# Learned estimates of DFT results for possibly hypothetical materials (not simulated directly)

melt-quenched amorphous AsSbSe (atomic ratio As:Sb:Se = 29:21:50) was studied in ML-HSE (remark: a learned potential made the glass), where its estimated bandgap energy with band tails omitted equals 1.90 eV.
B4FeGa3O12 [P-1] was studied in ML-HSE, where its optical dielectric constant equals 3.58.
Within ML-r²SCAN, the (2-1-12) surface of CaPbTeO6 [P312] (from the bulk band edges) is found to have an ionization energy of 7.68 eV.
A dilute Ti impurity in Ag was studied in ML-r²SCAN, where its solution energy relative to the elemental solute equals 0.60 eV.
Bi vacancy diffusion in Bi3Ge [P-4m2] (path: the easiest) was studied in ML-r2SCAN on a learned potential's paths, where its migration energy ΔE_m equals 0.28 eV.
Br19PPb3Rb6Sn [P-3m1] was studied in ML-r²SCAN, where its high-frequency dielectric constant ε_∞ (r2SCAN) equals 3.90.
Within ML-r2SCAN with HSE06 band edges, silicon(111) covered by Au3Zn (remark: this method failed a lab check) is found to have an n-SBH of 0.77 eV.
AcRuSi3 [I4mm] was studied in ML-r²SCAN, where its bulk resistivity at room temperature equals 28.7 μΩ·cm.
La2MnTe6Zr [P21/c] was studied in ML-r²SCAN (remark: without LO-TO splitting), where its top zone-centre optical mode equals 194 cm⁻¹.
hafnium in copper at 650 K was studied in ML-r²SCAN, where its free energy change per solute atom on segregation from the bulk to grain boundaries equals -0.84 eV.
Within an ML model of a dielectric-dependent hybrid + SOC, BiScO3/SrGeO3 on LaScO3(001) (remark: this method failed a lab check) is found to have an E_v(BiScO3) - E_v(SrGeO3) of 0.55 eV.
Within ML-r²SCAN, the (10-11) facet of CrO2Rh [R-3m] is found to have a work function φ of 4.75 eV.
CoMoO6Pb2 [C2/m] was studied in ML-r2SCAN+U and HSE06, where its optical dielectric constant equals 6.66.
The (100) surface of Sr2ZrTe4 [Pbam] (from the bulk band edges) was studied in ML-r²SCAN, where its ionization energy equals 4.78 eV.
F5RhSr [I-4] was studied in ML-r²SCAN, where its electron effective mass equals 3.4 m₀.
Interstitial Sn in Te2SnO5 [Cmcm] was studied in ML-DD-RSH-CAM (remark: further charges may be stable), where its (+1/0) defect level above the top of the valence band equals 2.49 eV.
Zr vacancy diffusion in C3Zr2 [C2/m] (ion charge: 2, path: the easiest) was studied in ML-HSE06 on a learned potential's paths, where its migration energy ΔE_m equals 2.59 eV.
Within an ML model of the study of adsorption in HSE06 (starting from r2SCAN+rVV10's structures), the (110) facet of As2MgSi [I-42d] is found to have an E_ads(S) from HSE06 of -0.41 eV.
Within ML-HSE, the (102) facet of ClInO4Sb2 [P4/mmm] (from the bulk band edges) is found to have an ionization energy of 6.32 eV.
Within ML-r2SCAN+rVV10, amorphous In84Sb9Ga7 oxide (remark: a learned potential made the glass) is found to have a formation energy relative to the pure elements of -1.79 eV per atom.
a largely disordered LaMo/amorphous hafnium oxide stack was studied in ML-r²SCAN (remark: a learned potential made the glass), where its rigid work of separation equals 3.43 J m-2.
Within ML-r²SCAN, the (0001) facet of Cr5Ge [R-3m] is found to have a work function φ of 4.57 eV.
The (100) facet of Ba2Bi3Pd4Sr [P-4m2] was studied in ML-r2SCAN+rVV10, where its E_surf equals 0.75 J m-2.
Within ML-r2SCAN+rVV10, the (011) facet of At2Cl2Nb [Immm] is found to have an ionization energy of 5.99 eV.